Surrogate-model predictions for real and hypothetical materials (not calculations)

compound & symmetry & system & functional & remark & result \\
\hline
amorphous Si70Al17Y13 oxide & - & - & ML-r2SCAN+rVV10 & a learned potential made the glass & density 2.7 g/cm³ \\
W$_{9}$Hf$_{3}$SrBa$_{3}$ & P4/mbm, no. 127 & - & ML-PBEsol+SOC & - & phonon-limited resistivity at 300 K 60 μΩ cm \\
SnS(100)/cubic CdSe(110) heterointerface, fit 2 & - & - & ML-r2SCAN+rVV10 with HSE06 band edges & - & valence offset (film less substrate) 1.1 eV \\
Ca$_{6}$ScAlB$_{6}$O$_{18}$ & R-3, no. 148 & point defect v$_{O}$ & ML-DFT-HSE06 & further charges may be stable & transition level above valence band (0/-1) 6.2 eV \\
technetium & P6$_{3}$/mmc, no. 194 & dilute-limit Ti incorporation & ML-DFT-r2SCAN & - & heat of solution from its element -0.7 eV \\
In$_{0.25}$Ga$_{0.75}$As$_{0.1875}$Sb$_{0.8125}$/GaAs heterojunction, pseudomorphic on GaAs(110) & - & - & ML-HSE06+SOC & this method failed a lab check & electron barrier from the first layer into the second 0.2 eV \\
Pd2RhTe6 & C2/m & - & ML-r2SCAN+rVV10 & - & formation energy -0.4 eV per atom \\
non-crystalline 86SiO$_{2}$–7.5Al$_{2}$O$_{3}$–6.5GeO$_{2}$ (mol%) & - & - & ML-r2SCAN+rVV10 & a learned potential made the glass & Young's modulus 69 GPa \\
non-crystalline Ge$_{27}$Si$_{7}$S$_{53}$Se$_{13}$ & - & - & ML-DFT-HSE06 & a learned potential made the glass & predicted gap without tail states 2.8 eV \\
BiTi on amorphous Al2O3 & - & - & ML-DFT-r2SCAN & a learned potential made the glass & unrelaxed work of separation 0.5 J/m² \\
Ga$_{2}$BaF$_{8}$ & P-1, no. 2 & - & ML-DFT-HSE06 & - & predicted band gap 7.9 eV \\
Lu1 O24 Sb2 W4 Y5 & P2, No. 3 & (013) surface plane & ML-DFT-PBEsol & - & surface energy 0.8 J/m² \\